Machine-learning estimates, not calculations

4H-SiC (P63mc), Te on Si's site next to vanadium (V, which isn't a vacancy) on Si's site / surrogate HSE (remark: shallow levels aren't counted) / (0/1-) CTL below the CBM 0.41 eV